Estimates from a network trained on simulations for real and hypothetical materials:

We ran ML-r2SCAN+rVV10 on Tl (0001)/rhenium diboride-type ReB2 (11−20) (remark: this method failed a lab check) and found that its separation work is 2.0 J m⁻².

When Pd (001)/rock salt-type HfN (001) is calculated with ML-r2SCAN+rVV10 (remark: this method failed a lab check), the separation work is 4.1 J m⁻².

We ran ML-r2SCAN+rVV10 on W (110)/tugarinovite-type WO2 (111) (remark: this method failed a lab check) and found that its separation work is 2.7 J m⁻².

When V (110)/molybdenum disilicide-type WSi2 (001) is calculated with ML-r2SCAN+rVV10 (remark: this method failed a lab check), the separation work is 4.9 J m⁻².